Estimated by a model fitted to DFT

| compound | space group | system | method | result |
|---|---|---|---|---|
| theta-Al2O3 | C2/m | Be on Al's site next to I on O's site | surrogate HSE06 hybrid DFT | binding energy (positive if they attract) (between neutral defects) 7.09 eV |
| wurtzite ZnO | - | Ag_Zn-La_Zn complex | ML-HSE06 hybrid DFT | binding energy (positive if they attract) (Fermi level at mid-gap) 0.54 eV |
| monoclinic HfO2 | P21/c, monoclinic | Na_Hf-Li_i complex | surrogate HSE06 hybrid DFT | binding energy (positive if they attract) (Na_Hf(-1) + Li_i(+1) → Na_Hf–Li_i(0)) 0.84 eV |
| diamond cubic Si | Fd-3m, cubic | B_Si-Ca_Si complex | surrogate HSE06 hybrid DFT | binding energy (positive if they attract) (Fermi level at the valence band's top) 1.16 eV |
| cubic Sc2O3 | Ia-3 | Se on O's site next to a vacancy of O | ML-estimated HSE06 hybrid DFT | binding energy (positive if they attract) (Se_O(-1) + v_O(-1) → Se_O–v_O(-2)) 0.63 eV |
| HfSiO4 | I41/amd | Zn on Hf's site next to Zr on Si's site | estimated HSE06 hybrid DFT | binding energy (positive if they attract) (between neutral defects) 0.81 eV |
| anatase TiO2 | I41/amd, tetragonal | V_Ti-C_i complex | ML-HSE06 hybrid DFT | binding energy (positive if they attract) (between neutral defects) 9.26 eV |
| alpha-quartz SiO2 | - | Ge_Si-Sb_Si complex | ML-estimated HSE06 hybrid DFT | binding energy (positive if they attract) (Fermi level at the valence band's top) -0.01 eV |
| monoclinic ZrO2 | - | pair made of In substituting for Zr and vanadium in an interstitial position | estimated HSE06 hybrid DFT | binding energy (positive if they attract) (In_Zr(-1) + vanadium_i(+2) → In_Zr–vanadium_i(+1)) 0.75 eV |
| 4H-SiC | - | As_Si-Au_Si complex | estimated HSE06 hybrid DFT | binding energy (positive if they attract) (As_Si(+1) + Au_Si(0) → As_Si–Au_Si(+1)) 0.13 eV |
| ordered Hf0.5Zr0.5O2 | Pc, monoclinic | Be_Zr-Ge_Zr complex, ordered alloy structure | ML-HSE06 hybrid DFT | binding energy (positive if they attract) (Be_Zr(-2) + Ge_Zr(0) → Be_Zr–Ge_Zr(-2)) 0.44 eV |
| InGaZnO4 | P2/m, monoclinic | Be_In-Be_i complex, ordered alloy structure | ML-predicted HSE06 hybrid DFT | binding energy (positive if they attract) (between neutral defects) 3.95 eV |
| MgO | Fm-3m | Ca on Mg's site next to Cd on Mg's site | ML-estimated HSE06 hybrid DFT | binding energy (positive if they attract) (Ca_Mg(0) + Cd_Mg(+2) → Ca_Mg–Cd_Mg(+2)) -0.02 eV |
| wurtzite GaN | P63mc, hexagonal | Al_Ga-W_Ga complex | ML-predicted HSE06 hybrid DFT | binding energy (positive if they attract) (Al_Ga(0) + W_Ga(+1) → Al_Ga–W_Ga(+1)) -0.03 eV |
| zinc blende InP | - | V_In-Be_i complex | estimated HSE06 hybrid DFT | binding energy (positive if they attract) (between neutral defects) 4.1 eV |
| Ge-I | - | C_Ge-Se_Ge complex | estimated HSE06 hybrid DFT | binding energy (positive if they attract) (Fermi level at mid-gap) -0.18 eV |
| zinc blende BN | - | Mg_B-V_N complex | ML-predicted HSE06 hybrid DFT | binding energy (positive if they attract) (Mg_B(-1) + v_N(+2) → Mg_B–v_N(+1)) 3.79 eV |
| C | Fd-3m, cubic | Bi_C-Si_C complex | ML-HSE06 hybrid DFT | binding energy (positive if they attract) (between neutral defects) -1.35 eV |
| beta-Si3N4 | P63/m, hexagonal | pair made of H in an interstitial position and vanadium in an interstitial position | ML-HSE06 hybrid DFT | binding energy (positive if they attract) (H_i(-1) + vanadium_i(+1) → H_i–vanadium_i(0)) 1.94 eV |
| beta-Ga2O3 | C2/m, monoclinic | Zn_Ga-Na_i complex | estimated HSE06 hybrid DFT | binding energy (positive if they attract) (Zn_Ga(-1) + Na_i(+1) → Zn_Ga–Na_i(0)) 0.72 eV |
| zinc blende Si0.5Ge0.5 | F-43m, cubic | Se_Si-O_i complex, ordered alloy structure | ML-HSE06 hybrid DFT | binding energy (positive if they attract) (Fermi level at the conduction band's bottom) 0.3 eV |
| bixbyite Y2O3 | - | C_O-S_O complex | ML-HSE06 hybrid DFT | binding energy (positive if they attract) (C_O(+6) + S_O(0) → C_O–S_O(+6)) 1.31 eV |
| wurtzite AlN | P63mc | Cd on Al's site next to O on N's site | ML-predicted HSE06 hybrid DFT | binding energy (positive if they attract) (Cd_Al(0) + O_N(+1) → Cd_Al–O_N(+1)) 0.51 eV |
| fluorite CaF2 | - | Cu_Ca-V_F complex | surrogate HSE06 hybrid DFT | binding energy (positive if they attract) (Cu_Ca(-1) + v_F(+1) → Cu_Ca–v_F(0)) 1.13 eV |